Surrogate-model predictions (not simulated directly).

Task: estimate the ML-DFT (r2SCAN) result for Ba₂O₅Y₂ (Pnma, No. 62).
Answer: electron effective mass 0.65 m_0

Task: estimate the ML-PBEsol+SOC result for Cd₂Na₂Rh₃ (R-3m, No. 166).
Answer: bulk resistivity at room temperature 33.9 micro-ohm cm